ML-r2SCAN meta-GGA gives the Cu_Ti + Ti_Cu antisite pair in CuTi$_2$ [I4/mmm] (charge: 0) a close anti-site pair energy of 1.7 eV.